Surrogate-model predictions

| Compound | Space group | Case | Functional | Result |
|---|---|---|---|---|
| SiGe | F-43m | Co migration by the interstitial mechanism, ordered zinc-blende, charge +3 | estimated r2SCAN | long-range migration barrier 1 eV |
| HfZrO4 | - | +1 state of Cu_int, ordered ferroelectric | ML-predicted r2SCAN | energy barrier for diffusion (excluding formation) 1.14 eV |
| ZnS | - | +3 state of interstitial La atoms, zinc-blende | ML-predicted r2SCAN | hopping barrier for long-range diffusion 1.33 eV |
| C | - | Re interstitial [0], diamond-cubic | estimated r2SCAN | energy barrier for diffusion (excluding formation) 3.42 eV |
| HfO2 | Pca21 | diffusing Ag interstitials, q = +2, polar orthorhombic | surrogate r2SCAN | migration barrier 1.71 eV |
| TaC | - | F interstitial, rock-salt | estimated r2SCAN | long-range migration barrier 1.15 eV |
| Ge | Fd-3m | migration of interstitial K, diamond-cubic, charge +1 | estimated r2SCAN | migration energy 1.29 eV |
| α-Al2O3 | - | +2 state of interstitially diffusing C | ML-predicted HSE06 | migration barrier 2.6 eV |
| zinc-blende CdTe | - | Zr_i, q = +2 | ML-predicted HSE06 | hopping barrier for long-range diffusion 1.21 eV |
| La2O3 | P-3m1 | Co migration by the interstitial mechanism, hexagonal, charge +3 | ML-r2SCAN | diffusion barrier 1.42 eV |
| SiC | F-43m | ruthenium migration by the vacancy mechanism, 3C, on Si's site, paired with a vacancy of Si, charge +3 | ML-HSE06 | migration enthalpy 5.47 eV |
| HfSiO4 | I41/amd | migration of interstitial silver, zircon-type, charge +2 | ML-predicted r2SCAN | migration barrier 0.29 eV |
| Rh | Fm-3m | substitutional Be on the Rh sublattice diffusing with a Rh vacancy, fcc | estimated r2SCAN | energy barrier for diffusion (excluding formation) 1.3 eV |
| InP | F-43m | Cr migration by the interstitial mechanism, zinc-blende, charge +3 | surrogate HSE06 | migration barrier 1.54 eV |
| BAs | - | interstitial N atom, q = +3, zinc-blende | ML-predicted r2SCAN | migration barrier 1.55 eV |
| MgO | - | +3 state of the interstitial Mn atom, rock-salt | surrogate r2SCAN | migration barrier 0.9 eV |
| GeO2 | - | interstitial C in charge state 0, α-quartz | ML-predicted HSE06 | migration barrier 2.34 eV |
| AlN | P63mc | vacancy-mediated Ta diffusion, wurtzite, on Al's site, paired with a vacancy of Al, charge -1 | ML-r2SCAN | long-range migration barrier 3.02 eV |
| Si2N2O | Cmc21 | interstitially diffusing Mn carrying total charge +1, orthorhombic | ML-HSE06 | migration barrier 0.32 eV |
| fluorite CaF2 | - | 0 state of Ge_Ca–V_Ca pair | surrogate r2SCAN | migration energy 1.98 eV |
| TiO₂ | No. 141 | vanadium interstitial migration, anatase, triply positive | ML-estimated HSE06 hybrid DFT | migration barrier 1.24 eV |
| Ta | Im-3m | vacancy-mediated Y diffusion, bcc, on Ta's site, paired with a vacancy of Ta | ML-estimated r2SCAN | migration energy 1.08 eV |
| GaAs | - | Br on the As site paired with a As vacancy carrying total charge +3, zinc-blende | estimated r2SCAN | long-range migration barrier 2.39 eV |
| zinc-blende AlAs | - | S(i) in charge state +1 | surrogate r2SCAN | migration barrier 1.26 eV |